These calculated values have been blurred a little, so none is exact.

The approximate r2SCAN functional places the partition energy (inside AlN less inside GaN) for Te incorporated on the N sublattice at the AlN-on-GaN(0001) interface (2.85×10¹⁴ atoms/cm²) at about 1.31 eV.
Property: hole barrier from the first layer into the second; system: the InGaAs (In content 87.5%)–AlSb heterointerface grown on InAs(001); approximate HSE06 with spin–orbit coupling value: -0.4 eV.
Density functional theory with approximate HSE06 puts the binding energy (positive if they attract) (between neutral defects) for As on C's site next to S on C's site in C (Fd-3m) (remark: As_C–S_C(0) has rearranged away from the named sites; the host may rearrange around As_C–S_C(0)) at 2.96 eV.
Note that the approximate r2SCAN+rVV10 with HSE06 band edges electron barrier from the lower sheet into the upper for the ZrSSe/SnS vdW heterojunction (remark: unreliable, as it has next to no gap) is -1.52 eV.
In approximate r2SCAN, the activation energy of diffusion associated with Ni-vacancy-assisted migration of Ni-site Ru in Ni is about 2.93 eV.
For Ga for Si in plane 2 (site 1, with 2 Ge and 2 Si as neighbours) at a contact of amorphous Ti0.50(Si,Ge)0.50 on Si0.5Ge0.5, sample 14, the approximate r2SCAN (VASP, relaxed) shift of the electron barrier is 0.1 eV.
The table lists the approximate PBE0 binding energy (positive if they attract) (C_O(+6) + F_i(-1) → C_O–F_i(+5)) for C on O's site next to interstitial F in monoclinic HfO2 (P21/c) (remark: C_O–F_i(+5) can rearrange into a lower defect; C_O–F_i(+5) may not be converged; C_O–F_i can rearrange into a lower defect; the host may rearrange around C_O(+6); C_O(+6) may not be converged; F_i can rearrange into a lower defect) as about 1.56 eV.
With exchange and correlation described by approximate r2SCAN, the top of the highest hop in which the guest moves for Nb-vacancy-assisted migration of Nb-site Ta in Nb is 0.29 eV.
What does approximate HSE06 with spin–orbit coupling give for the shift of the electron barrier of Sn for Ge in plane 1 (site 3, with 1 Ni, 1 Ge and 2 Si as neighbours) at a contact of amorphous Ni0.50(Si,Ge)0.50 on Si0.5Ge0.5, sample 2? about -0.14 eV.
Note on migration of the Ti interstitial in monoclinic ZrO₂ (+2 charge state) (remark: If the spin changes on the way, to 2 unpaired electrons, the barrier in HSE06 could be as low as 2.35 eV): upper bound on the migration barrier (in all three dimensions) with approximate r2SCAN is about 2.74 eV.
